Rough figures, taken from calculations and perturbed at random

bixbyite indium(III) oxide, Mo(In)–O(i) pair by approximate HSE06 -> association energy ((Mo(In)-O(i))^+3 from Mo(In)^+3 + O(i)^0, > 0 is attractive) 1.02 eV
molybdenite (molybdenum disulphide) in P63/mmc, No. 194, F(S)–Re(Mo) pair by approximate HSE06 -> transition level ε(0/-1) measured from the VBM 2.07 eV
monoclinic gallium(III) oxide, V(O)–H(i) pair by approximate HSE06 (remark: the atom fills the vacancy) -> transition level ε(+3/+1) measured from the VBM 1.77 eV
α-tin monoxide in P4/nmm, No. 129, K(Sn)–H(i) pair by approximate HSE06 -> association energy ((K(Sn)-H(i))^0 from K(Sn)^-1 + H(i)^+1, > 0 is attractive) 0.58 eV
MgO in Fm-3m, F on O's site next to Li on Mg's site by approximate HSE06 -> association energy ((F(O)-Li(Mg))^0 from F(O)^+1 + Li(Mg)^-1, > 0 is attractive) 0.45 eV
α-quartz germania, diffusion of interstitial Pt, charge state 0 by approximate HSE06 -> migration energy barrier along the [0 0 1] direction 0.47 eV
wurtzite beryllium oxide in P63mc, No. 186, F(O)–F(O) pair by approximate HSE06 -> association energy (p-type limit, EF = Ev, > 0 is attractive) -0.65 eV
InGaZnO4 in P2/m, Al on Ga's site next to a vacancy of In, an ordered alloy by approximate HSE06 (remark: Al_Ga–v_In can rearrange into a lower defect) -> association energy (n-type limit, EF = Ec, > 0 is attractive) -0.45 eV
aluminum nitride (AlN), diffusion of interstitial Ar, charge state 0 by approximate r²SCAN (remark: r2SCAN's barrier changed by +0.46 eV from the smaller supercell to the larger, so it may not be converged in the cell's size) -> barrier to migration along the (0 0 1) plane 1.62 eV
α-aluminum oxide, Ga(Al)–Si(Al) pair by approximate HSE06 -> association energy ((Ga(Al)-Si(Al))^-1 from Ga(Al)^0 + Si(Al)^-1, > 0 is attractive) 0.28 eV
2H-tungsten disulfide in P63/mmc, No. 194, N(S)–V(S) pair by approximate HSE06 -> association energy ((N(S)-V(S))^-1 from N(S)^-1 + V(S)^0, > 0 is attractive) 0.83 eV
CuAu-I ordered In0.5Ga0.5As in P-4m2, No. 115, Si(Ga)–V(In) pair, an ordered alloy by approximate HSE06 (remark: Si_Ga–v_In can rearrange into a lower defect; v_In can rearrange into a lower defect) -> association energy (neutral defects, > 0 is attractive) 0.97 eV
zinc-blende Si0.5Ge0.5, B(Si)–V(Si) pair, an ordered alloy by approximate HSE06 (remark: B_Si–v_Si(+1) can rearrange into a lower defect; B_Si–v_Si can rearrange into a lower defect; B_Si(-1) can rearrange into a lower defect) -> association energy ((B(Si)-V(Si))^+1 from B(Si)^-1 + V(Si)^+1 + h⁺, > 0 is attractive) 0.31 eV
4H-silicon carbide, Cl(C)–Ga(Si) pair by approximate HSE06 -> transition level ε(-1/-2) measured from the VBM 2.85 eV
bixbyite yttria, N(O)–H(i) pair by approximate HSE06 -> transition level ε(+3/0) measured from the VBM 0.9 eV
ordered Hf0.5Zr0.5O2 in Pc, No. 7, Al(Hf)–Mg(Hf) pair, an ordered alloy by approximate HSE06 (remark: the host may rearrange around Al_Hf–Mg_Hf(0); the host may rearrange around Mg_Hf(0)) -> association energy (neutral defects, > 0 is attractive) 1.35 eV